Learned estimates of DFT results for materials that may not exist.

ML-r2SCAN with spin–orbit coupling gives Cs6Cd6Hg3Cl8F16 in P-1, No. 2 a conduction spin splitting coefficient α of 0.0000 eV Å.
ML-r2SCAN gives ScGa2N3 in R3m, No. 160 an electron mass (in the ab plane) of 0.266 m_e.
ML-r2SCAN gives Sb(OH)3 in P63/m, No. 176 a vibrational free energy (100 K) of 161.9 meV/atom.
ML-r2SCAN+U gives Ba6BiFe(BO3)6 in R-3, No. 148 a hole mass (along c) of 5.3 m_e.
ML-r2SCAN gives LaPd4CuGa2 in R-3m, No. 166 an interband ε2 (5 eV) of 5.89.
ML-r2SCAN gives K2Ba3HgB3As2S5 in P1, No. 1 a r2SCAN gap without the coupling of 0.79 eV.
ML-r2SCAN gives W2RhIr in Amm2, No. 38 a formation energy with spin-orbit coupling of -0.21 eV/atom.
ML-r2SCAN predicts that LaMnCr6 in P4/mmm has an interband ε2 (3 eV) of 17.9.